| compound | symmetry | theory | predicted energy band gap [eV] |
|---|---|---|---|
| Tl2MoBr6 | I4/m | ML-r²SCAN+U+rVV10 | 0.6 |
| ordered MgTe0.25S0.75 | Pmn21 | ML-r²SCAN | 3.5 |
| Rb2Ge(SeO4)2 | R-3m | ML-r²SCAN | 3.5 |
| Ca12As3P4N | Pmn21 | ML-r²SCAN | 1.5 |
| Sr2Li3URu3S12 | Pm | ML-r²SCAN+rVV10 | 0.3 |
| Nb6GaSiPd2Rh2 | P4/mmm | ML-r²SCAN | 0.0 |
| Sr5Co5O14 | P1 | ML-r²SCAN+U+rVV10 | 1.2 |
| Fr6Al2Cl3F9 | P1 | ML-r²SCAN | 5.4 |
| Ba2Be2B | P-3m1 | ML-PBEsol | 0.0 |
| SrTi2Al20 | Fd-3m | ML-r²SCAN | 0.0 |
| Cu21Ag19 | P1 | ML-r²SCAN | 0.0 |
| Mn7Ni10Pt7 | P21212 | ML-r²SCAN | 0.0 |